1. amorphous Al63N30H7 at 2.081 g/cm³: ML-r²SCAN+rVV10 (remark: a learned potential made the glass) ΔEf -0.75 eV per atom
2. amorphous 71.1SiO2-11.1P2O5-17.8SrO (mol%): ML-r²SCAN+rVV10 (remark: a learned potential made the glass) ΔEf -2.91 eV per atom
3. amorphous Co54Bi32Ti14 oxide: ML-r²SCAN+rVV10 (remark: a learned potential made the glass) ΔEf -1.83 eV per atom
4. a-Si0.82B0.18O1.389N0.347: ML-r²SCAN+rVV10 (remark: a learned potential made the glass) ΔEf -2.44 eV per atom
5. amorphous 40.8Al2O3-46.5ZrO2-12.7HfO2 (mol%): ML-r²SCAN+rVV10 (remark: a learned potential made the glass) ΔEf -3.43 eV per atom
6. amorphous Fe68P21W11: ML-r2SCAN (remark: a learned potential made the glass) ΔEf -0.04 eV per atom
7. amorphous Co46In39Sc15 oxynitride with 32% N: ML-r²SCAN+rVV10 (remark: a learned potential made the glass) ΔEf -1.53 eV per atom
8. a-Si6C54H40 (2.283 g/cm3): ML-r²SCAN+rVV10 (remark: a learned potential made the glass) ΔEf 0.24 eV per atom
9. a-P0.76Sr0.24O1.184N0.637: ML-r²SCAN+rVV10 (remark: a learned potential made the glass) ΔEf -2.06 eV per atom
10. W68Bi27Ir5 metallic glass: ML-r2SCAN (remark: a learned potential made the glass) ΔEf 0.50 eV per atom
11. amorphous 65.1HfO2-10.7B2O3-16.6ZrO2-7.7Al2O3 (mol%): ML-r²SCAN+rVV10 (remark: a learned potential made the glass) ΔEf -3.47 eV per atom
12. amorphous 76HfO2-16SiO2-8TiO2 (mol%): ML-r²SCAN+rVV10 (remark: a learned potential made the glass) ΔEf -3.56 eV per atom
13. amorphous C72Si28 at 2.352 g/cm³: ML-r²SCAN+rVV10 (remark: a learned potential made the glass) ΔEf 0.53 eV per atom
14. a-Si49B11N8H32 (1.971 g/cm3): ML-r²SCAN+rVV10 (remark: a learned potential made the glass) ΔEf 0.02 eV per atom
15. amorphous 74.5ZnO-23.5GeO2-2In2O3 (mol%): ML-r²SCAN+rVV10 (remark: a learned potential made the glass) ΔEf -1.63 eV per atom
16. amorphous 70BaO-17SiO2-7ZrO2-6SrO (mol%): ML-r²SCAN+rVV10 (remark: a learned potential made the glass) ΔEf -3.14 eV per atom
17. amorphous Hf64Sb24La12 oxide: ML-r²SCAN+rVV10 (remark: a learned potential made the glass) ΔEf -3.19 eV per atom
18. a-Ba0.53B0.39Y0.08O0.186N0.699: ML-r²SCAN+rVV10 (remark: a learned potential made the glass) ΔEf -1.83 eV per atom
19. a-C47B38N9Si6 (2.937 g/cm3): ML-r²SCAN+rVV10 (remark: a learned potential made the glass) ΔEf 0.22 eV per atom
20. amorphous W70Lu30 oxide: ML-r²SCAN+rVV10 (remark: a learned potential made the glass) ΔEf -2.62 eV per atom
21. amorphous 64.2Y2O3-19.3Ta2O5-16.5TiO2 (mol%): ML-r²SCAN+rVV10 (remark: a learned potential made the glass) ΔEf -3.66 eV per atom
22. Nb59Si32Zr9 metallic glass (2.133 g/cm3): ML-r²SCAN+rVV10 (remark: a learned potential made the glass) ΔEf -0.32 eV per atom
23. amorphous Mg69Ti12Zr11Al8 oxide: ML-r²SCAN+rVV10 (remark: a learned potential made the glass) ΔEf -3.10 eV per atom
24. amorphous 60.5WO3-23.5La2O3-16HfO2 (mol%): ML-r²SCAN+rVV10 (remark: a learned potential made the glass) ΔEf -2.97 eV per atom
25. a-Si0.75Nb0.25O0.997N0.752: ML-r²SCAN+rVV10 (remark: a learned potential made the glass) ΔEf -2.03 eV per atom
26. a-Al0.52B0.48O0.766N0.49: ML-r²SCAN+rVV10 (remark: a learned potential made the glass) ΔEf -2.14 eV per atom
27. amorphous Si63Ba37 oxynitride with 8% N: ML-r²SCAN+rVV10 (remark: a learned potential made the glass) ΔEf -2.99 eV per atom
28. Co52Fe32P16 metallic glass: ML-r2SCAN (remark: a learned potential made the glass) ΔEf -0.09 eV per atom
29. amorphous Ti44N29Nb27: ML-r2SCAN (remark: a learned potential made the glass) ΔEf -0.84 eV per atom
30. amorphous Zr40Al39Hf21 oxide: ML-r²SCAN+rVV10 (remark: a learned potential made the glass) ΔEf -3.52 eV per atom
31. amorphous 47.1Al2O3-44.1SiO2-8.8ZrO2 (mol%): ML-r²SCAN+rVV10 (remark: a learned potential made the glass) ΔEf -3.14 eV per atom
32. a-Ge64La8Te28: ML-r²SCAN+rVV10 (remark: a learned potential made the glass) ΔEf -0.07 eV per atom